Surrogate-model predictions

TiAl(101) deposited on Zr-terminated orthorhombic perovskite-structured SrZrO3(010) / ML-r²SCAN+rVV10 (remark: this method failed a lab check: a work of adhesion's change between two substrates) / ideal work of separation 1.56 J m⁻²
fluorite-type PtIn2(111)/tetragonal LaOF(101) interface / ML-r²SCAN+rVV10 (remark: this method failed a lab check: work of separation) / ideal work of separation 0.69 J m⁻²